Crystal	Space group	Functional	Chlorine adsorption energy calculated with the RPBE functional [eV]
Zr4C2Te (02-21)	#166	ML-RPBE	-2.69